K2RbScF6 in P21/c, No. 14; ML-r2SCAN+rVV10; bulk modulus B: 35.9 GPa
Ag2HgSiS4 in Pmn21, No. 31; ML-r2SCAN+rVV10; bulk modulus B: 61 GPa
V6AuIn5 in Immm, No. 71; ML-DFT (r2SCAN); bulk modulus B: 100 GPa
KHf2AuS6 in P-4, No. 81; ML-r2SCAN+rVV10; bulk modulus B: 32.0 GPa
CuZnIn in Imma, No. 74; ML-r2SCAN+rVV10; bulk modulus B: 94 GPa
Rb2MnS2 in P63cm, No. 185; ML-DFT (r2SCAN); bulk modulus B: 25.3 GPa
RuZnGa2 in Fm-3m, No. 225; ML-DFT (r2SCAN); bulk modulus B: 151 GPa
Hf2ZrSc6Co3N3F9 in R3m, No. 160; ML-DFT (PBEsol); bulk modulus B: 99 GPa